compound, symmetry, system, method, remark, result
amorphous H54P46 (1.805 g/cc), -, -, ML-r2SCAN+rVV10, a learned potential made the glass, E 36 GPa
TlTmS2 (10-14), R-3m, from the bulk band edges, ML-r2SCAN+rVV10, 4f levels left out, ionization potential 4.4 eV
Fe4CoO8, C2/m, -, ML-r2SCAN+U, -, predicted band-gap energy 1.1 eV
Rb3Hf6PaPb2S21, C2/m, -, ML-DFT-HSE06, -, predicted band-gap energy 2.0 eV
La4FeAl3O12, P-1, -, ML-r2SCAN+U, without LO-TO splitting, ω_max(Γ) 753 cm^-1
Fm-3m SrO(100) on P63mc ZnS(10-10), -, -, ML-r2SCAN+rVV10 with HSE06 band edges, -, valence band offset Ev(film) − Ev(substrate) -0.5 eV
CuPS4, C2/c, Cu_S, ML-DFT-HSE06, further charges may be stable, (0/-) thermodynamic transition level above the valence band edge 1.4 eV
LaRh4Be3 (210), P4/mmm, -, ML-DFT-r2SCAN, -, surface energy 1.8 J m-2
amorphous Si25As19S56, -, -, an ML model of a learned potential, -, mass density (ρ) 2.1 g/cc
amorphous Ta43Al40Hf17 oxide, -, -, ML-DFT-r2SCAN, a learned potential made the glass, dielectric constant κ (static) 14
LiSr3NbO6, R-3c, at 300 K, ML-DFT-r2SCAN, -, monoisotopic lattice thermal conductivity 1.8 W m-1 K-1
CaCd2P2(10-11)/InGaSb2(001) [zincblende (100)] junction, -, -, ML-r2SCAN+rVV10 with HSE06 band edges, -, valence band offset Ev(film) − Ev(substrate) -0.6 eV